# Learned estimates of DFT results

Q: What does ML-r2SCAN give for Tm2OS2 (No. 62)?
A: The stiffness matrix element C33 is 152 GPa.

Q: What does ML-r2SCAN give for LiMn8Al8Zn8Cu7 (No. 1)?
A: The stiffness matrix element C33 is 191 GPa.